Output of a DFT surrogate for known or invented materials (not calculations)

1. non-crystalline SiGaSrOx (Si:Ga:Sr = 90:5:5): ML-r2SCAN+rVV10 (remark: a learned potential made the glass) formation energy per atom (E_form) -2.95 eV atom⁻¹
2. non-crystalline Ga0.49Sn0.45Zn0.06Ox: ML-r2SCAN+rVV10 (remark: a learned potential made the glass) formation energy per atom (E_form) -1.85 eV atom⁻¹
3. non-crystalline silicon-boron (55 at.% Si and 45 at.% B, 1.891 g/cm3): ML-r2SCAN+rVV10 (remark: a learned potential made the glass) formation energy per atom (E_form) 0.40 eV atom⁻¹
4. non-crystalline Sn0.52Ga0.39Zn0.09Ox: ML-r2SCAN+rVV10 (remark: a learned potential made the glass) formation energy per atom (E_form) -1.82 eV atom⁻¹
5. a-Fe–Nb–Co–P (55 at.% Fe, 19 at.% Nb, 18 at.% Co and 8 at.% P): ML-DFT-r2SCAN (remark: a learned potential made the glass) formation energy per atom (E_form) -0.01 eV atom⁻¹
6. non-crystalline Al-Si-Y-O-N (cation ratio Al:Si:Y = 39:38:23, N/(N+O) = 0.35): ML-r2SCAN+rVV10 (remark: a learned potential made the glass) formation energy per atom (E_form) -2.57 eV atom⁻¹
7. amorphous Ni54La37Bi9: ML-DFT-r2SCAN (remark: a learned potential made the glass) formation energy per atom (E_form) -0.31 eV atom⁻¹
8. non-crystalline Sn0.75Al0.14Ca0.11Ox: ML-r2SCAN+rVV10 (remark: a learned potential made the glass) formation energy per atom (E_form) -2.05 eV atom⁻¹
9. a-Fe–Ta–B (74 at.% Fe, 11 at.% Ta and 15 at.% B): ML-DFT-r2SCAN (remark: a learned potential made the glass) formation energy per atom (E_form) 0.06 eV atom⁻¹
10. amorphous Ca59Ga21Si20 oxide: ML-r2SCAN+rVV10 (remark: a learned potential made the glass) formation energy per atom (E_form) -2.97 eV atom⁻¹
11. non-crystalline Si-B-O-N (cation ratio Si:B = 81:19, N/(N+O) = 0.42): ML-r2SCAN+rVV10 (remark: a learned potential made the glass) formation energy per atom (E_form) -2.00 eV atom⁻¹
12. non-crystalline Si-Ba-La-Ta-O-N (cation ratio Si:Ba:La:Ta = 79:12:6:3, N/(N+O) = 0.17): ML-r2SCAN+rVV10 (remark: a learned potential made the glass) formation energy per atom (E_form) -2.72 eV atom⁻¹
13. non-crystalline Si0.55Al0.36Hf0.09Ox: ML-r2SCAN+rVV10 (remark: a learned potential made the glass) formation energy per atom (E_form) -3.08 eV atom⁻¹
14. non-crystalline tin indium zinc oxide (Sn0.47In0.29Zn0.24O1.615): ML-r2SCAN+rVV10 (remark: a learned potential made the glass) formation energy per atom (E_form) -1.73 eV atom⁻¹
15. amorphous Ni41Au32B20P7: ML-DFT-r2SCAN (remark: a learned potential made the glass) formation energy per atom (E_form) -0.07 eV atom⁻¹
16. amorphous Pb70In20C10 oxide: ML-r2SCAN+rVV10 (remark: a learned potential made the glass) formation energy per atom (E_form) -1.49 eV atom⁻¹